Learned estimates of DFT results for possibly hypothetical materials (not calculations):

Calculations on the Sc/c-BN(110) metal-semiconductor junction with ML-DFT (r2SCAN) yield an areal energy density of the interface of 0.25 J m⁻².
Calculations on paired P-on-Ta and Ta-on-P antisites in Li8TaP7O24 in #146 (charge: 0) with ML-DFT (r2SCAN) yield a formation energy of a pair of neighbouring anti-site defects of 1.68 eV.